Neither calculated nor measured, every value below is a machine-learned model's estimate of what the named method would find. Some random noise has been added.

At the estimated HSE06 level, the E<sub>bind</sub> (positive means attraction) for neutral pair from neutral constituents for the rhenium-tungsten pair (Re<sub>Ge</sub>–W<sub>Ge</sub>) in α-germanium is 2.1 eV.
For the interface between Ir (111) and ZnGa2O4 (001) containing 3.6 atoms/nm² of S (remark: not checked against measurements), the relaxed work of separation (impurity left on the energetically preferred surface) at the estimated r²SCAN level of theory is about 0.0 J/m^2.
Turning to one Ta atom in an interstitial position placed at the NiGe-on-Si (110) interface (remark: an idealized interface), the estimated r²SCAN interface segregation energy (referenced to the dopant inside the semiconductor, negative if the best interface site attracts it) amounts to -1.90 eV.
The estimated r²SCAN result for the work of separation (relaxed, with the impurity staying on whichever surface gives the lower energy) of the Ce (111)/ZrC (001) interface after the addition of an amount of O equivalent to 1.25 ML (remark: not checked against measurements) is 1.15 J/m^2.
Checked the estimated HSE06 binding energy of the complex (neutral pair from neutral constituents, > 0 is attractive) for the V_La-Au_La complex in rhombohedral LAO (R-3c, rhombohedral) and got about -0.66 eV.
Estimated r2SCAN+rVV10 | the Cu (111)/B-terminated HfB2 (0001) junction incorporating H at a dose of 6.5e14 cm^-2 (remark: this method has passed no lab check, and failed one on pairs that react) | impurity-modified work of separation | about 2.37 J/m^2
Here the complex binding energy for neutral defects (positive if bound) for the complex formed by interstitial tantalum and interstitial nitrogen in tetragonal HfSiO$_4$ (I4$_1$/amd, #141) is given by estimated HSE06 as 5.8 eV.
With exchange and correlation described by estimated HSE06, the E_bind (neutral defects, positive = bound) for the Ru(Si)-Ru(i) complex in sinoite (Si2N2O) is about 5.4 eV.
Evaluating the neutral-interstitial binding energy for B at an interstitial site added to the Zn3V cluster in Ge with estimated HSE06 gives 3.1 eV.
For the binding energy (positive if they attract) (between neutral defects) of the Ca-O pair (CaW–OS) in 2H-WS2 (P63/mmc), estimated HSE06 yields 0.8 eV.
At the estimated r²SCAN level, the impurity-modified work of separation for Ta2C (01-12) coated with Ce (001), with 8.0e14 atoms/cm² of S at the boundary (remark: not checked against measurements) is 2.2 J/m^2.
Note that the estimated HSE06 binding energy (positive if they attract) (between neutral defects) for the Pt–W complex (Pt<sub>i</sub>–W<sub>Ge</sub>) in diamond-cubic Ge (Fd-3m) is 1.3 eV.
Estimated HSE06 predicts the sequential binding energy (energy with which the preformed neutral cluster holds one further neutral interstitial) for Na at an interstitial site added to a vacancy with three Al on neighbouring lattice sites in diamond cubic silicon (#227) to be 1.6 eV.
Property: cumulative binding energy; system: a single AlSi2V defect in α-Ge (remark: all defects neutral); estimated HSE06 value: 1.0 eV.
If estimated HSE06 is used for a defect pair of an interstitial gold atom and niobium at the silicon position in hafnon (hafnium(IV) silicate), the resulting binding energy (positive if they attract) (between neutral defects) is 3.82 eV.
Property: interface segregation energy (referenced to the dopant inside the semiconductor, negative if the best interface site attracts it); system: In on the Si sublattice where YGa6 meets Si (001) (remark: an idealized interface); estimated r²SCAN value: -1.7 eV.
